a (0 1 0)-oriented NiFe₅O₉ surface [P-1, triclinic] was studied in ML-RPBE, where its adsorption energy of CH3 by RPBE equals 0.21 eV.
Within ML-r2SCAN, Cs2Rb2Fe3Ge2Se3 [P2/m] is found to have a bulk modulus of 22.0 GPa.
cubic spinel AgIn₅S₈ [F-43m, cubic] was studied in ML-r2SCAN, where its static permittivity equals 13.0.
Within ML-r2SCAN, a (0 1 0)-oriented MgNi₂O₃ surface [Immm, orthorhombic] is found to have a surface energy of 1.11 J/m2.
CaTe₂F₁₀ [C2/c, monoclinic] was studied in ML-HSE06, where its electronic permittivity equals 2.37.
La3LuTa3MoO15 [P1] was studied in ML-DD-r2SCANH with spin-orbit coupling, where its estimated band gap equals 3.08 eV.
Ba3BiSn2O9 [P-3m1] was studied in ML-r2SCAN, where its estimated band gap equals 0.00 eV.
the Ge₀.₉Er₀.₁O₁.₁₉N₀.₅₁/germanium heterojunction was studied in ML-r2SCAN with hybrid band edges (remark: a learned potential made the glass; this method failed a lab check; 4f levels left out), where its electron barrier equals 1.12 eV.
Within ML-r2SCAN+U, the (010) surface of BaMgFeF7 [P21/c] is found to have a surface energy of 0.54 J/m2.
V_O in Ga₃O₃N [R-3m, rhombohedral] was studied in ML-DD-RSH-CAM (remark: further charges may be stable), where its transition level above valence band (0/-1) equals 4.48 eV.
melt-quenched amorphous Y₂₀.₂Si₁₃.₅La₅.₉O₄₈.₉N₁₁.₅ was studied in ML-r2SCAN (remark: a learned potential made the glass), where its estimated gap with tail states equals 3.43 eV.
HfRu6Ge4 [P1] was studied in ML-r2SCAN, where its estimated band gap equals 0.00 eV.
Within ML-r2SCAN+D3, melt-quenched amorphous ZrGeSbTeS (atomic ratio Zr:Ge:Sb:Te:S = 28:10:22:5:35) (remark: a learned potential made the glass) is found to have an estimated gap without tail states of 1.74 eV.
SbW/silica was studied in ML-r2SCAN (remark: a learned potential made the glass), where its unrelaxed work of separation equals 0.04 J/m².
Within ML-r2SCAN with HSE06 band edges, interstitial H in Sc4In2O9 [P-3c1] (in the growth that favours it most) (remark: further charges may be stable) is found to have a formation energy with Fermi level in mid gap of 0.80 eV.
Within ML-r2SCAN+rVV10, Cmcm nickel monoboride (010) on a Pm-3m niobium monoxide (100) substrate (remark: this method failed a lab check) is found to have a work of separation of 3.91 J/m².